Machine-learning estimates, not calculations

ZnSnAs<sub>2</sub>(110) covered by Mo<sub>5</sub>Si<sub>3</sub>(110)
functional: ML-predicted r2SCAN+rVV10
remark: this method failed a lab check: work of separation
work per unit area to separate the interface into two free surfaces: 2.6 J/m^2

ScS(100) covered by NdHg(100)
functional: ML-predicted r2SCAN+rVV10
work per unit area to separate the interface into two free surfaces: 1.8 J/m^2

Fm-3m Na2Te(110) on Pm-3m SrZrO3(110)
functional: ML-predicted r2SCAN+rVV10
work per unit area to separate the interface into two free surfaces: 0.9 J/m^2

PdSi(011) covered by HfW<sub>2</sub>(100)
functional: ML-predicted r2SCAN+rVV10
work per unit area to separate the interface into two free surfaces: 4.4 J/m^2

Pt(111) covered by Hf<sub>2</sub>Ge(112)
functional: ML-predicted r2SCAN+rVV10
work per unit area to separate the interface into two free surfaces: 5.1 J/m^2

K<sub>2</sub>Se(110) covered by CaMg<sub>2</sub>Bi<sub>2</sub>(10-11)
functional: ML-predicted r2SCAN+rVV10
work per unit area to separate the interface into two free surfaces: 0.6 J/m^2

AgYTe<sub>2</sub>(001) covered by ZnAl<sub>2</sub>S<sub>4</sub>(100)
functional: ML-predicted r2SCAN+rVV10
work per unit area to separate the interface into two free surfaces: 1 J/m^2

BiI<sub>3</sub>(0001) covered by LaAsTe(001)
functional: ML-predicted r2SCAN+rVV10
work per unit area to separate the interface into two free surfaces: 0.3 J/m^2

Co<sub>2</sub>B(211) covered by Zr(0001)
functional: ML-predicted r2SCAN+rVV10
work per unit area to separate the interface into two free surfaces: 4.8 J/m^2

Os(10-10) covered by VN(100)
functional: ML-predicted r2SCAN+rVV10
work per unit area to separate the interface into two free surfaces: 3.2 J/m^2

Fe(110)/CaF<sub>2</sub>(111)
functional: ML-predicted r2SCAN+rVV10
remark: this method failed a lab check: a work of adhesion's change between two substrates
reversible work per unit area to separate the interface into two free surfaces: 0.6 J/m^2

AlB<sub>2</sub>(0001) covered by ZrTe<sub>3</sub>(10-1)
functional: ML-predicted r2SCAN+rVV10
work per unit area to separate the interface into two free surfaces: 1 J/m^2

Nb(110) covered by Nb<sub>3</sub>Au(111)
functional: ML-predicted r2SCAN+rVV10
work per unit area to separate the interface into two free surfaces: 4 J/m^2

Fe(110)/Li<sub>2</sub>CO<sub>3</sub>(001)
functional: ML-predicted r2SCAN+rVV10
remark: this method failed a lab check: a work of adhesion's change between two substrates
reversible work per unit area to separate the interface into two free surfaces: 0.6 J/m^2

Fm-3m Rh(111) on R-3m KHoS2(0001)
functional: ML-predicted r2SCAN+rVV10
remark: this method failed a lab check: work of separation
work per unit area to separate the interface into two free surfaces: 0.4 J/m^2

LaNi<sub>2</sub>(110) covered by Pd<sub>7</sub>Se<sub>4</sub>(010)
functional: ML-predicted r2SCAN+rVV10
work per unit area to separate the interface into two free surfaces: 3.4 J/m^2

Cu<sub>2</sub>GeS<sub>3</sub>(010) covered by AuZn(111)
functional: ML-predicted r2SCAN+rVV10
remark: this method failed a lab check: work of separation
work per unit area to separate the interface into two free surfaces: 1.3 J/m^2

Pd<sub>3</sub>S(001) covered by HfC(100)
functional: ML-predicted r2SCAN+rVV10
work per unit area to separate the interface into two free surfaces: 2.5 J/m^2

Rb<sub>2</sub>HgO<sub>2</sub>(001) covered by Y<sub>3</sub>Ge<sub>5</sub>(001)
functional: ML-predicted r2SCAN+rVV10
remark: this method failed a lab check: work of separation
work per unit area to separate the interface into two free surfaces: 0.3 J/m^2

Ni(111) covered by TaSb<sub>2</sub>(001)
functional: ML-predicted r2SCAN+rVV10
work per unit area to separate the interface into two free surfaces: 3.8 J/m^2

P63/mcm Zr5Al3C(10-11) on I4/mmm Nd2O2Te(103)
functional: ML-predicted r2SCAN+rVV10
remark: this method failed a lab check: work of separation
work per unit area to separate the interface into two free surfaces: 1.7 J/m^2

Ba<sub>2</sub>Bi<sub>2</sub>O<sub>5</sub>(011) covered by YCuS<sub>2</sub>(100)
functional: ML-predicted r2SCAN+rVV10
work per unit area to separate the interface into two free surfaces: 0.8 J/m^2

ZnCr<sub>2</sub>O<sub>4</sub>(100) covered by VTc(100)
functional: ML-predicted r2SCAN+rVV10
remark: this method failed a lab check: work of separation
work per unit area to separate the interface into two free surfaces: 4 J/m^2

Sb(0001)/MgWO<sub>4</sub>(−111)
functional: ML-predicted r2SCAN+rVV10
remark: this method failed a lab check: a work of adhesion's change between two substrates
reversible work per unit area to separate the interface into two free surfaces: 0.3 J/m^2

I-43d Y2C3(100) on Fm-3m YP(100)
functional: ML-predicted r2SCAN+rVV10
work per unit area to separate the interface into two free surfaces: 1.4 J/m^2

Fm-3m Ag(100) on Ibam Ba2ZnBi2(010)
functional: ML-predicted r2SCAN+rVV10
remark: this method failed a lab check: work of separation
work per unit area to separate the interface into two free surfaces: 1 J/m^2

NdPt<sub>2</sub>(110) covered by TmIn<sub>3</sub>(110)
functional: ML-predicted r2SCAN+rVV10
work per unit area to separate the interface into two free surfaces: 2.9 J/m^2

Cu(001)/Mo<sub>2</sub>N(101)
functional: ML-predicted r2SCAN+rVV10
remark: this method has passed no lab check, and failed one on pairs that react
reversible work per unit area to separate the interface into two free surfaces: 3.1 J/m^2

MgCu<sub>2</sub>(110) covered by Rh(100)
functional: ML-predicted r2SCAN+rVV10
work per unit area to separate the interface into two free surfaces: 3.9 J/m^2

SrCuAs(10-10) covered by SrMg(100)
functional: ML-predicted r2SCAN+rVV10
remark: this method failed a lab check: work of separation
work per unit area to separate the interface into two free surfaces: 1.4 J/m^2

Zr<sub>5</sub>Te<sub>6</sub>(10-10) covered by ZrGe(001)
functional: ML-predicted r2SCAN+rVV10
work per unit area to separate the interface into two free surfaces: 1.8 J/m^2

Tb<sub>2</sub>O<sub>2</sub>Te(103) covered by BaCu<sub>4</sub>S<sub>3</sub>(011)
functional: ML-predicted r2SCAN+rVV10
work per unit area to separate the interface into two free surfaces: 1 J/m^2